Learned estimates of DFT results (not first-principles results).

[ML-HSE06 + spin-orbit coupling] interface of In0.75Ga0.25As0.75P0.25 with InSb, (001) orientation, at the in-plane lattice constant of InP (remark: this method failed a lab check): electron barrier from the first layer into the second = 0.39 eV
[ML-r2SCAN+rVV10] CuMgO2 (space group C2/m): shear modulus = 84 GPa